ML-r2SCAN gives the Zr$_{10}$Nb$_5$B$_3$N$_9$(103) surface in I4/mmm a surface energy per unit area of 2.42 J/m2.

ML-r2SCAN+rVV10 predicts that the Y$_5$Sc$_{15}$Sb$_{16}$TeS$_3$(103) surface in I4/mmm has a surface energy per unit area of 1.00 J/m2.

ML-r2SCAN gives the CuO(001) surface in I4/mmm a surface energy per unit area of 0.93 J/m2.

ML-r2SCAN predicts that the (310) surface of Mn15Nb3V2 in I4cm has a surface energy per unit area of 2.09 J/m2.

ML-r2SCAN predicts that the Ac$_3$Tb$_2$Y$_5$O$_{15}$(010) surface in F222 has a surface energy per unit area of 1.21 J/m2.

ML-r2SCAN+rVV10 gives the AgInSSe(221) surface in Cc a surface energy per unit area of 0.54 J/m2.

ML-r2SCAN gives the FeAg$_8$Sn$_7$Te$_8$(112) surface in C2/c a surface energy per unit area of 0.31 J/m2.

ML-r2SCAN gives the CoRh(10$\bar{1}$1) surface in P$\bar{6}$m2 a surface energy per unit area of 2.33 J/m2.

ML-r2SCAN predicts that the ScTaO$_4$(110) surface in I4$_1$md has a surface energy per unit area of 1.13 J/m2.

ML-r2SCAN+rVV10 gives the IrAg$_3$Cu$_2$(11$\bar{2}$2) surface in P6/mmm a surface energy per unit area of 1.57 J/m2.

ML-r2SCAN+rVV10 gives the (100) surface of Bi2O3 in Fd-3m a surface energy per unit area of 0.32 J/m2.

ML-r2SCAN+rVV10 gives the Sc$_3$GeN$_2$(10$\bar{1}$0) surface in P6$_3$/mmc a surface energy per unit area of 1.60 J/m2.

ML-r2SCAN+rVV10 gives the (210) surface of NbSeOF7 in Pnma a surface energy per unit area of 0.19 J/m2.

ML-r2SCAN+D4 gives the CaAl$_3$Ga$_2$SeI$_{11}$(0001) surface in P3 a surface energy per unit area of 0.08 J/m2.

ML-r2SCAN+rVV10 predicts that the YCuS$_2$(10$\bar{1}$4) surface in P3m1 has a surface energy per unit area of 0.68 J/m2.

ML-r2SCAN gives the (001) surface of Cd16PtSi7O32 in P1 a surface energy per unit area of 0.86 J/m2.

ML-r2SCAN+U gives the SrCoZr$_2$O$_6$(201) surface in C2/c a surface energy per unit area of 0.98 J/m2.

ML-r2SCAN gives the ZnBeSe$_2$(320) surface in Pna2$_1$ a surface energy per unit area of 0.42 J/m2.

ML-r2SCAN+rVV10 gives the MgCd$_2$Te$_3$(121) surface in Imm2 a surface energy per unit area of 0.41 J/m2.

ML-r2SCAN+rVV10 gives the Sr$_3$Br$_2$F$_4$(111) surface in Amm2 a surface energy per unit area of 0.53 J/m2.

ML-LDA gives the Hf$_7$TaIn$_4$(100) surface in I$\bar{4}$ a surface energy per unit area of 1.86 J/m2.

ML-r2SCAN predicts that the (101) surface of ScHf2N in P2/m has a surface energy per unit area of 1.83 J/m2.

ML-r2SCAN gives the Sc$_3$S$_2$Hg$_3$(21$\bar{3}$1) surface in P$\bar{6}$2m a surface energy per unit area of 0.80 J/m2.

ML-r2SCAN gives the ScZr$_3$N$_4$(01$\bar{1}$2) surface in P$\bar{3}$m1 a surface energy per unit area of 1.85 J/m2.